| Compound | Space group | Case | Functional | Remark | Valence band maximum below the vacuum level [eV] |
|---|---|---|---|---|---|
| SnO2(110) surface | Pnnm, No. 58 | from the bulk band edges | ML-DFT-r2SCAN | - | 8.37 |
| RbScAs2O7(100) surface | P2_1/c, No. 14 | from the bulk band edges | ML-DFT-HSE06 | - | 8.31 |
| SmAgS2(001) surface | P4_32_12, No. 96 | from the bulk band edges | ML-DFT-r2SCAN | 4f levels left out | 5.74 |
| RbSeO2Cl | P21/m | (001) surface, from the bulk band edges | ML-DFT-r2SCAN | - | 6.16 |